Read every value below as a machine-learned estimate of what the stated method would give, not as a calculation or measurement. Some random noise has been added.

Evaluating the complex binding energy for neutral pair from neutral constituents (positive = bound) for the Cl(C)–P(C) pair in 4H-silicon carbide (P6₃mc, no. 186) with ML-HSE gives 1.17 eV.
What does ML-HSE give for the association energy for neutral defects (positive means attraction) of the Li<sub>Ge</sub>-Ru<sub>Ge</sub> associate in Ge? about 1.64 eV.
The ML-HSE data give the E_bind (positive means attraction) for neutral pair from neutral constituents for Li on the Ga site neighboring S on the As site (Li_Ga–S_As) in GaAs as about 2.5 eV.
For the Os(0001)/BeO(11-20) interface after the addition of O at an areal density of 12.3 nm^-2 (remark: this method failed a lab check: a work of adhesion's change between two substrates), we find the ML-r2SCAN+rVV10 interfacial work of separation (both surfaces relaxed, impurity retained by the one that binds it more strongly) to be 0.45 J m-2.
In ML-HSE, the binding energy E_b for neutral defects (isolated defects minus complex) associated with Al on Ge's site next to interstitial Zr in diamond-cubic Ge (Fd-3m) is about 1.6 eV.
ML-r²SCAN puts the work of adhesion (energy per area to part the interface into relaxed surfaces, leaving the impurity where the energy is lower) for TiAl(101)/Ta2C(01-12) with O at 10.6 atoms per nm² between film and substrate (remark: not checked against measurements) at about 1.9 J m-2.
As for a W substitutional on Ge next to interstitial Cl in tetragonal germanium dioxide, the binding energy (positive if they attract) (between neutral defects) with ML-HSE comes out at about 1.4 eV.
In the case of the fluorine-silver pair (F(O)–Ag(i)) in bromellite (BeO), the E_b (neutral defects, positive = bound) from ML-HSE is 1.1 eV.
With the ML-HSE functional, the pair binding energy (energy cost of separating the pair) for neutral defects for the complex formed by N at a substitutional site and a Na interstitial defect in Si works out to about 1.1 eV.
What does ML-r²SCAN give for the relaxed work of separation (impurity left on the energetically preferred surface) of Ni(111) on ZrN(110) with 7.9e14 atoms/cm² of H between them (remark: not checked against measurements)? 2.3 J m-2.
Property: sequential binding energy (energy with which the preformed neutral cluster holds one further neutral interstitial); system: a complex of one vacancy and two S on adjoining lattice sites in diamond cubic Si (Fd-3m) after capturing the Sc_i defect; ML-HSE value: 2.73 eV.
With ML-r²SCAN, the interfacial segregation energy for the F interstitial at the interface of EuSi2 on SiGe(001) (remark: an idealized interface) is about -2.9 eV.
The interstitial binding energy (relative to the existing neutral cluster and a distant neutral interstitial, positive if bound) for Hf at an interstitial site attached to a cluster of one Mg substituted next to a vacancy in diamond-cubic germanium, according to ML-HSE, is about 3.1 eV.
For substitutional Te at the plane of contact between VGe2 (CrSi2 type) and SiGe(001) (remark: an idealized interface), the dopant segregation energy (best interface site relative to the semiconductor interior, negative if the interface is preferred) at the ML-r²SCAN level of theory is about -2.0 eV.
Checked the ML-r²SCAN dopant segregation energy for substitutional Mg on the Si site placed at the IrSi (MnP type)-on-Si(110) interface (remark: an idealized interface) and got about -3.50 eV.
The ML-HSE functional places the binding energy of the added interstitial for an extra Nb atom between lattice sites added to the GaV cluster in diamond cubic Si (remark: all defects neutral) at 2.8 eV.
For the Ti_i defect at the plane of contact between YAs (rock salt) and Si(001) (remark: an idealized interface), the segregation energy (negative when the best interface site is more stable than a site inside the semiconductor) at the ML-r²SCAN level of theory is about -0.73 eV.
For a Liᵢ-Znᵢ pair in zincblende Si₀.₅Ge₀.₅ (modeled as an ordered alloy), the binding energy E_b (positive means attraction) for neutral pair from neutral constituents at the ML-HSE level of theory is 0.5 eV.
